Surrogate-model predictions

We ran ML-predicted r2SCAN+rVV10 on TaS2(0001) [P63/mmc] on a Nb3Au(100) [Pm-3n] substrate and found that its W_sep is 2.43 J/m².
When YSi2(10-10) [P6/mmm] on an Ag2GeO3(010) [P212121] substrate is calculated with ML-predicted r2SCAN+rVV10 (remark: this method failed a lab check: work of separation), the W_sep is 2.02 J/m².
When the interface between Sr(001) and MoN-terminated MoN(11−20) is calculated with ML-predicted r2SCAN+rVV10 (remark: this method has passed no lab check, and failed one on pairs that react), the W_sep is 1.79 J/m².
When CuInS2(103) [I-42d] on an AgCoO2(0001) [P63/mmc] substrate is calculated with ML-predicted r2SCAN+rVV10, the W_sep is 1.64 J/m².
We ran ML-predicted r2SCAN+rVV10 on Cmcm YSi(111) on Im-3m Fe(100) and found that its W_sep is 3.74 J/m².
When CoSi(110) [P213] on an YNi2(111) [Fd-3m] substrate is calculated with ML-predicted r2SCAN+rVV10, the W_sep is 3.75 J/m².
We ran ML-predicted r2SCAN+rVV10 on Pmmn CuTe(001) on P-3m1 CaZn2P2(10-11) (remark: this method failed a lab check: work of separation) and found that its W_sep is 0.32 J/m².
When P63/mmc Zn(10-10) on P4/nmm CaHCl(001) is calculated with ML-predicted r2SCAN+rVV10 (remark: this method failed a lab check: work of separation), the W_sep is 0.27 J/m².
When InBi(001) [P4/nmm] on a LiTa3O8(010) [C2/c] substrate is calculated with ML-predicted r2SCAN+rVV10 (remark: this method failed a lab check: work of separation), the W_sep is 0.46 J/m².
We ran ML-predicted r2SCAN+rVV10 on Sr(0001) [P63/mmc] on a Mo2GaC(0001) [P63/mmc] substrate and found that its W_sep is 2.29 J/m².
We ran ML-predicted r2SCAN+rVV10 on CoSi2(110) [Fm-3m] on a Fe3C(010) [Pnma] substrate and found that its W_sep is 4.21 J/m².
When Th(110) [Fm-3m] on a Ta2C(10-10) [P-3m1] substrate is calculated with ML-predicted r2SCAN+rVV10, the W_sep is 4.79 J/m².
When Ga(100) [Cmce] on a TiRe(100) [Pm-3m] substrate is calculated with ML-predicted r2SCAN+rVV10, the W_sep is 4.2 J/m².
When MoSi2(001) [I4/mmm] on a BaGeF6(10-10) [R-3m] substrate is calculated with ML-predicted r2SCAN+rVV10 (remark: this method failed a lab check: work of separation), the W_sep is 0.76 J/m².
When P4/mbm Ta3B2(100) on P63mc CdS(11-20) is calculated with ML-predicted r2SCAN+rVV10 (remark: this method failed a lab check: work of separation), the W_sep is 2.13 J/m².
We ran ML-predicted r2SCAN+rVV10 on LaYO3(110) [Pnma] on a B6As(0001) [R-3m] substrate and found that its W_sep is 2.79 J/m².
When F-43m BeSe(110) on R-3 MgTiO3(0001) is calculated with ML-predicted r2SCAN+rVV10, the W_sep is 0.45 J/m².
We ran ML-predicted r2SCAN+rVV10 on RbSmO2(10-14) [R-3m] on a CaO2(001) [I4/mmm] substrate and found that its W_sep is 1.18 J/m².
When Pt2Si(112) [I4/mmm] on a PtSi(101) [Pnma] substrate is calculated with ML-predicted r2SCAN+rVV10, the W_sep is 2.96 J/m².
When P-3m1 CaMg2Sb2(0001) on Pnma LaLuO3(001) is calculated with ML-predicted r2SCAN+rVV10, the W_sep is 1.17 J/m².
We ran ML-predicted r2SCAN+rVV10 on Ca2PI(10-14) [R-3m] on a Cu2O(110) [Pn-3m] substrate and found that its W_sep is 1.62 J/m².
We ran ML-predicted r2SCAN+rVV10 on Mg(10-10) [P63/mmc] on a B6O(0001) [R-3m] substrate (remark: this method failed a lab check: work of separation) and found that its W_sep is 2.4 J/m².
We ran ML-predicted r2SCAN+rVV10 on MgB7(010) [Imma] on a LaInO3(100) [Pnma] substrate and found that its W_sep is 2.86 J/m².
We ran ML-predicted r2SCAN+rVV10 on GaN(110) [F-43m] on a CoSb3(110) [Im-3] substrate and found that its W_sep is 1.37 J/m².